Surrogate-model predictions

We ran surrogate HSE06 on the Ga_Si-H_i pair in α-quartz SiO2 and found that its pair binding energy (Ga_Si(0) + H_i(+1) → Ga_Si–H_i(+1)) is 0.66 eV.